Estimated by a model fitted to DFT

Q: What does surrogate r2SCAN+rVV10 give for the trigonal BaMg2Sb2(10-11)/trigonal SrMg2N2(0001) interface?
A: The interface separation energy is 0.75 J m-2.

Task: estimate the surrogate r2SCAN+rVV10 result for the hexagonal Nb4AlC3(0001)/cubic Co2MnSi(111) interface.
Answer: interface separation energy 4.84 J m-2

Task: estimate the surrogate r2SCAN+rVV10 result for La(111) on YSi(111) (CrB structure) (remark: this method has passed no lab check, and failed one on pairs that react).
Answer: work of interfacial separation per unit area 1.96 J m-2

Task: estimate the surrogate r2SCAN+rVV10 result for the tetragonal Ti2N(210)/fcc Ag(100) interface.
Answer: interface separation energy 2.83 J m-2

Q: What does surrogate r2SCAN+rVV10 give for the L12 VIr3(100)/orthorhombic V2B3(010) interface?
A: The interface separation energy is 5.61 J m-2.

Task: estimate the surrogate r2SCAN+rVV10 result for Fm-3m InTe(111) on Pnma ZrPtGe(100).
Answer: interface separation energy 2.54 J m-2

Task: estimate the surrogate r2SCAN+rVV10 result for the L21 Co2FeAl(110)/ferroelectric orthorhombic HfO2(110) interface (remark: this method failed a lab check: work of separation).
Answer: interface separation energy 1.89 J m-2

Task: estimate the surrogate r2SCAN+rVV10 result for the orthorhombic MoP2(010)/hexagonal Ta2GaC(0001) interface.
Answer: interface separation energy 3.51 J m-2

Task: estimate the surrogate r2SCAN+rVV10 result for Fm-3m Ag(111) on I4/mmm SrO2(001) (remark: this method failed a lab check: work of separation).
Answer: interface separation energy 0.78 J m-2

Q: What does surrogate r2SCAN+rVV10 give for the tetragonal CuGaSe2(110)/orthorhombic ZrGeTe4(010) interface?
A: The interface separation energy is 0.31 J m-2.

Task: estimate the surrogate r2SCAN+rVV10 result for GeO2(100) (rutile type) covered by Re(0001) (remark: this method failed a lab check: a work of adhesion's change between two substrates).
Answer: work of interfacial separation per unit area 1.71 J m-2

Task: estimate the surrogate r2SCAN+rVV10 result for the antiperovskite Ti3AlN(100)/L12 NbRh3(100) interface.
Answer: interface separation energy 4.58 J m-2

Q: What does surrogate r2SCAN+rVV10 give for the trigonal Ni2In3(01-11)/cubic V3Si(100) interface?
A: The interface separation energy is 2.95 J m-2.

Q: What does surrogate r2SCAN+rVV10 give for the tetragonal Nb5Te4(110)/cubic InAs(110) interface (remark: this method failed a lab check: work of separation)?
A: The interface separation energy is 0.49 J m-2.

Task: estimate the surrogate r2SCAN+rVV10 result for the tetragonal BaNb4O6(001)/orthorhombic KAuO2(010) interface (remark: this method failed a lab check: work of separation).
Answer: interface separation energy 0.62 J m-2

Task: estimate the surrogate r2SCAN+rVV10 result for the cubic TiRu(110)/hexagonal LaGa2(0001) interface.
Answer: interface separation energy 3.49 J m-2

Q: What does surrogate r2SCAN+rVV10 give for the tetragonal CuAlS2(101)/monoclinic HfZrO4(102) [ferroelectric hafnia (210)] interface?
A: The interface separation energy is 1.59 J m-2.

Task: estimate the surrogate r2SCAN+rVV10 result for the cubic Ir3Ge7(110)/fcc Ag(111) interface.
Answer: interface separation energy 1.91 J m-2

Q: What does surrogate r2SCAN+rVV10 give for P4/mmm CoPt(101) on I4/mmm In(101)?
A: The interface separation energy is 2.28 J m-2.

Task: estimate the surrogate r2SCAN+rVV10 result for the rhombohedral La4Ti3O12(0001)/rhombohedral ZnPdF6(01-12) interface.
Answer: interface separation energy 0.94 J m-2

Q: What does surrogate r2SCAN+rVV10 give for the fcc Al(110)/fcc Ac(100) interface?
A: The interface separation energy is 2.14 J m-2.

Task: estimate the surrogate r2SCAN+rVV10 result for the cubic ZrIr3(100)/MoSi2-type TaNi2(001) interface.
Answer: interface separation energy 5.28 J m-2

Task: estimate the surrogate r2SCAN+rVV10 result for the α-MoB(001)/hexagonal LaGa2(0001) interface.
Answer: interface separation energy 2.89 J m-2

Q: What does surrogate r2SCAN+rVV10 give for the rhombohedral CuInO2(01-12)/monoclinic V2O5(001) interface?
A: The interface separation energy is 0.53 J m-2.